ML estimates for known or invented materials (not first-principles results)

SrSb₂F₁₂ (P-1, No. 2), (0 0 1)-oriented surface, from the bulk band edges by ML-HSE06 → ionization energy 12.06 eV
Cs₂Sc₂HgRh₄F₂₂ (P-1, No. 2) by ML-r2SCAN+rVV10 → mean electron mass 5.0 m_e
GdZn₂Cd₂ (I4/mmm, No. 139), (1 0 1)-oriented surface by ML-r2SCAN → work function 3.52 eV
SrBi₃ (Pm-3m, No. 221), (2 1 1)-oriented surface by ML-r2SCAN+rVV10 → work function 3.70 eV
Ba₃SnO₄ (Pmn2₁, No. 31), substitutional La impurity at the Ba site by an ML model of the study of a defect (r2SCAN, against HSE06's band edges, with one trapped carrier's self-interaction removed) (remark: further charges may be stable) → defect's formation energy in mid-gap, under the growth that favours it -0.10 eV
LiAlW₂O₈ (P-3m1, No. 164) by ML-r2SCAN → electronic permittivity by r2SCAN 3.01
Ru(0001)/SiO₂(001) (α-cristobalite structure) by ML-r2SCAN+rVV10 with HSE06 band edges → electron barrier 3.56 eV
Cr₉Ni₃Sn₂P₂ (F4₁32, No. 210) by ML-r2SCAN → predicted band gap 0.00 eV
Ba₂MgGa₂P₄ (C2/m, No. 12), substitutional Sr impurity at the Ba site by ML-HSE06 (remark: further charges may be stable) → transition level above valence band (+1/0) 0.01 eV
Ba₃AgUS₆ (R-3c, No. 167) by ML-r2SCAN+rVV10 → predicted band gap 1.37 eV
CaSn₂S₄ (Cmmm, No. 65) by ML-r2SCAN+rVV10 → predicted band gap 0.00 eV
CaCuAs (P6₃/mmc, No. 194), substitutional C impurity at the As site, in the growth that favours it most by ML-r2SCAN with HSE06 band edges (remark: further charges may be stable) → formation energy with Fermi level in mid gap 1.98 eV
Cs2KCeF6 (Immm) by ML-r2SCAN+U and HSE06 → static permittivity 9.0
CsNiNa₁₄BS₂ (P1, No. 1), (0 0 1)-oriented surface by ML-r2SCAN → adsorption energy of H by r2SCAN -0.24 eV
Ni₁₂B₆Sb₄Rh₂₁ (P1, No. 1) by ML-r2SCAN → plasma frequency 2.07 eV
LiBe₂AlS₄ (Pna2₁, No. 33) by ML-r2SCAN → predicted band gap 4.35 eV
Ni₂AuZn (P4/mmm, No. 123), (1 1 0)-oriented surface by ML-RPBE → adsorption energy of OH by RPBE 0.25 eV
CaNi₂ (Fd-3m, No. 227) by ML-PBEsol → phonon-limited resistivity at 300 K 18.1 μΩ cm
YMg₂Pt₂Br₁₅ (Pmm2, No. 25) by ML-r2SCAN → electronic permittivity by r2SCAN 4.18
Rb2Al3GeMoO9 (P-1) by ML-HSE06 → static permittivity 7.1
monolayer ZrS3 on NiTe2 by ML-r2SCAN+rVV10 with HSE06 band edges (remark: this method failed a lab check) → electron barrier 0.19 eV
orthorhombic AlInN₂(100) [wurtzite (11-20)]/tetragonal LaOF(101) junction, fit 4 by ML-r2SCAN+rVV10 with HSE06 band edges → valence offset (film less substrate) 1.60 eV
Yb2SnGe2 (P4/mbm) by ML-r2SCAN → plasma frequency 2.91 eV
non-crystalline In₂₈.₆W₅.₃Zn₃.₈O₆₂.₄ by ML-r2SCAN+rVV10 (remark: a learned potential made the glass) → formation energy -1.86 eV/atom